Neural-network predictions for known or invented materials:

Calculations on ZnCa(BO₃)F [Cm, monoclinic] with ML-DFT (r2SCAN) yield a highest polar longitudinal frequency of 1385 cm-1. With ML-HSE06+D3, we obtain for Ca₂SI₂ [R3̄m, rhombohedral] a density of 3.91 g/cm³. With ML-DFT (r2SCAN), we obtain for Sc₃ZrIr₄ [R3̄m, rhombohedral] a hydrostatic bulk modulus of 180 GPa. With ML-HSE06+SOC, we obtain for an InP₀.₈₇₅As₀.₁₂₅/Zn₀.₃₁₂₅Cd₀.₆₈₇₅S₀.₄₃₇₅Se₀.₅₆₂₅ heterostructure, strained to In₀.₃₇₅Ga₀.₆₂₅As (001) a predicted second layer's gap of 1.82 eV. With ML-r²SCAN and r²SCAN+rVV10, we obtain for GaCl₃ [C2/m, monoclinic] a birefringence of 0.089. Calculations on Mo2AcO3 [P-3m1] with ML-DFT (r2SCAN) yield a Young's modulus of 187 GPa. Calculations on Mn₄Co₅Ni₆Ge₃Te₂ [P2₁/m, monoclinic] with ML-DFT (r2SCAN) yield a spin polarisation of current of 67 %. With ML-DFT (r2SCAN), we obtain for Mn₂FeB₆ [P6₃/mmc, hexagonal] a sunlight absorbed by an opaque piece of 46.0 %. Calculations on Pd7SbP2 [I4/mmm] with ML-DFT (r2SCAN) yield a reflectance (650 nm) of 55.7 %. Calculations on CeCoFeB₆ [R3m, rhombohedral] with ML-DFT (r2SCAN) yield a size of the spin polarisation at Fermi level of 1.2 %. With ML-DFT (r2SCAN), we obtain for ordered Sr₀.₇₅Ba₀.₂₅O [Cmmm, orthorhombic] a vibrational free energy (100 K) of 34.4 meV/atom. With ML-DD-RSH-CAM, we obtain for Sm replacing Cd (Sm_Cd) in Ag₂CdGeTeSe₃ [Cm, monoclinic] (remark: further charges may be stable; 4f levels left out) a transition level below conduction band (+1/0) of 0.03 eV. Calculations on GeSc₄Ru₅ [P4/mmm, tetragonal] with ML-DFT (r2SCAN) yield an elastic constant (C33) of 290 GPa. Calculations on Mg₈Zr₁₅ZnSi₂₁Rh [P31m, trigonal] with ML-DFT (r2SCAN) yield an elastic constant (C12) of 71 GPa. With ML-r²SCAN+rVV10, we obtain for Ba₄Lu₂In₂Se₅S₅ [C2/m, monoclinic] a volume of 27.9 Å³ per atom. With ML-r²SCAN+rVV10, we obtain for Tl₂CdSiS₄ [Aem2, orthorhombic] (absolute temperature 300 K) a median speed (heat carriers) of 1.29 km/s.